A machine-learned model estimated all of the following values to approximate the stated functional; they are not calculations or measurements. Some random noise has been added.

With the surrogate HSE06 functional, the neutral-pair binding energy (positive when the pair is more stable than its separate neutral parts) for the first-neighbour pair formed by an extra Cl atom between lattice sites and an interstitial F atom in CeO2 (Fm-3m) works out to 0.7 eV.
Question: For Sr on the Ge sublattice paired with one H atom in place of a host Ge atom at nearest-neighbour distance in SiGe (remark: all defects neutral), what is the pairwise binding energy in surrogate HSE06? Answer: about 2.4 eV.
System: substitutional Y on the Si site adjacent to the Pd interstitial in SiC (F-43m); functional: surrogate HSE06; neutral-pair binding energy: about 2.3 eV.
Based on surrogate r2SCAN, the bulk-to-interface transfer energy (dopant energy at the best interface site minus that in the semiconductor) for Na at an interstitial site where Yb (fcc) meets SiGe(001) (remark: an idealized interface) is estimated at about -2.14 eV.
Surrogate HSE06 total binding energy (fully separated minus clustered, neutral charge states throughout) for a monovacancy with three As and one C substituted in its first shell in Si (Fd-3m): about 5.92 eV.
For the Zn(0001)/W-ended WC(0001) (tungsten carbide structure) interface with H at a dose of 7.8e14 cm^-2 (remark: not checked against measurements), the work of separation (relaxed separated slabs minus the joined interface, per unit area, with the impurity on its preferred side) at the surrogate r2SCAN level of theory is 1.70 J/m².
At the surrogate r2SCAN level, the solute segregation energy (energy with the dopant at its preferred interface site less that with it in the semiconductor) for Re on Si(110) with the Mn_i defect at the interface (remark: an idealized interface) is -3.0 eV.
In the case of the W/Si(001) interface with Ga on the Si sublattice (remark: an idealized interface), the segregation energy (final minus initial energy as the dopant leaves the semiconductor interior for the best interface site) from surrogate r2SCAN is -1.0 eV.
Property: work of separation; system: In(101) on Al2O3(0001) (corundum structure) with 1.17 ML of N where the two meet (remark: not checked against measurements); surrogate r2SCAN value: 0.8 J/m².
For germanium containing the Ru_i defect attached to a cluster of one Bi substituted next to a vacancy, surrogate HSE06 gives the sequential binding energy (energy with which the preformed neutral cluster holds one further neutral interstitial) as 2.9 eV.
